Estimated by a model fitted to DFT

According to surrogate r2SCAN+rVV10, Ti(10-11) grown on Sr<sub>3</sub>P<sub>2</sub>O<sub>8</sub>(01-12) (remark: this method failed a lab check: work of separation) has a work of separation of 1.53 J/m².
At the surrogate r2SCAN+rVV10 level, Pd(001) on SrSnO3(001) (orthorhombic perovskite structure) (remark: this method failed a lab check: a work of adhesion's change between two substrates) shows a work of separation of 1.76 J/m².
At the surrogate r2SCAN+rVV10 level, Sb(0001) grown on trigonal La<sub>2</sub>O<sub>3</sub>(01-11) (remark: this method failed a lab check: work of separation) shows a work of separation of 0.41 J/m².
According to surrogate r2SCAN+rVV10, CoSi(111) grown on Ti<sub>2</sub>N(210) has a work of separation of 4.37 J/m².
At the surrogate r2SCAN+rVV10 level, FeRh(100) grown on NbP(001) shows a work of separation of 4.48 J/m².
According to surrogate r2SCAN+rVV10, Ru<sub>5</sub>Si<sub>3</sub>(100) grown on tetragonal ZrO<sub>2</sub>(101) (remark: this method failed a lab check: work of separation) has a work of separation of 1.66 J/m².
According to surrogate r2SCAN+rVV10, TiAl<sub>3</sub>(112) grown on Hf<sub>3</sub>Ge(110) has a work of separation of 3.74 J/m².
According to surrogate r2SCAN+rVV10, I41md NbP(001) on Fddd TiSi2(111) has a work of separation of 3.64 J/m².
According to surrogate r2SCAN+rVV10, NbTe<sub>2</sub>(20-1) grown on ScRh<sub>3</sub>(111) has a work of separation of 1.91 J/m².
At the surrogate r2SCAN+rVV10 level, ErAs(100) grown on LaOS(201) (remark: this method failed a lab check: work of separation) shows a work of separation of 1.13 J/m².
According to surrogate r2SCAN+rVV10, ZrAl<sub>3</sub>(101) grown on Al(110) has a work of separation of 2.3 J/m².
According to surrogate r2SCAN+rVV10, Cmcm TiSi2(010) on Fm-3m Co2MnAl(100) has a work of separation of 4.13 J/m².
At the surrogate r2SCAN+rVV10 level, TaB(001) grown on BaSe(100) (remark: this method failed a lab check: work of separation) shows a work of separation of 0.89 J/m².
At the surrogate r2SCAN+rVV10 level, P-3m1 PtSe2(0001) on Imm2 SrSi6N8(110) (remark: this method failed a lab check: work of separation) shows a work of separation of 0.48 J/m².
According to surrogate r2SCAN+rVV10, P42/mnm MoO2(001) on Pm-3m YbIn(110) has a work of separation of 2.01 J/m².
According to surrogate r2SCAN+rVV10, Hf<sub>2</sub>Si(211) grown on Nb<sub>6</sub>C<sub>5</sub>(110) has a work of separation of 4.18 J/m².
At the surrogate r2SCAN+rVV10 level, NbP(103) grown on OsAl<sub>2</sub>(101) (remark: this method failed a lab check: work of separation) shows a work of separation of 2.71 J/m².
According to surrogate r2SCAN+rVV10, WSi<sub>2</sub>(001) grown on Hf<sub>5</sub>Al<sub>3</sub>N(10-10) has a work of separation of 3.56 J/m².
At the surrogate r2SCAN+rVV10 level, R-3c Ga2O3(0001) on Fm-3m Cs2TeBr6(111) shows a work of separation of 0.38 J/m².
At the surrogate r2SCAN+rVV10 level, PbSe(110) grown on SrS(100) shows a work of separation of 0.47 J/m².
According to surrogate r2SCAN+rVV10, Mo<sub>5</sub>Ge<sub>3</sub>(100) grown on Co<sub>2</sub>B(101) has a work of separation of 3.02 J/m².
According to surrogate r2SCAN+rVV10, NaTmS<sub>2</sub>(10-14) grown on CaZrO<sub>3</sub>(001) has a work of separation of 0.91 J/m².
At the surrogate r2SCAN+rVV10 level, Nb<sub>2</sub>GaC(0001) grown on BaS(100) (remark: this method failed a lab check: work of separation) shows a work of separation of 1.37 J/m².
According to surrogate r2SCAN+rVV10, the Pt(001)/Si-terminated Mo<sub>5</sub>Si<sub>3</sub>(110) interface (remark: this method has passed no lab check, and failed one on pairs that react) has a work of separation of 4.42 J/m².
According to surrogate r2SCAN+rVV10, HoRh(110) grown on ZrH<sub>2</sub>(101) has a work of separation of 2.18 J/m².
According to surrogate r2SCAN+rVV10, Fm-3m Ag(111) on Pnma Ca2Sn(001) (remark: this method failed a lab check: work of separation) has a work of separation of 1.42 J/m².
According to surrogate r2SCAN+rVV10, ZnCl<sub>2</sub>(010) grown on BaZnO<sub>2</sub>(01-12) has a work of separation of 1.23 J/m².
At the surrogate r2SCAN+rVV10 level, C2/m CuAl(001) on Im-3m K(100) shows a work of separation of 1.28 J/m².
At the surrogate r2SCAN+rVV10 level, CuAu(101) grown on RbCaF<sub>3</sub>(100) (remark: this method failed a lab check: work of separation) shows a work of separation of 0.54 J/m².
According to surrogate r2SCAN+rVV10, Ru<sub>2</sub>Si(010) grown on CaPtO<sub>3</sub>(110) (remark: this method failed a lab check: work of separation) has a work of separation of 3.46 J/m².
According to surrogate r2SCAN+rVV10, the Ni(001)/CaTiO<sub>3</sub>(100) interface (remark: this method failed a lab check: a work of adhesion's change between two substrates) has a work of separation of 1.51 J/m².
According to surrogate r2SCAN+rVV10, Zr<sub>5</sub>Ge<sub>3</sub>(0001) grown on Ag<sub>2</sub>BaSnS<sub>4</sub>(100) (remark: this method failed a lab check: work of separation) has a work of separation of 2.34 J/m².